Machine-learning estimates, not calculations

## SiC [P63mc], K migration by the vacancy mechanism, 4H, on Si's site, paired with a vacancy of Si, charge -2
estimated r²SCAN results
migration barrier: 3.57 eV

## HfO2 [Pca21], Nb on Hf's site next to interstitial O
ML-predicted HSE results
remark: shallow levels aren't counted
transition level above valence band (-2/-3): 4.67 eV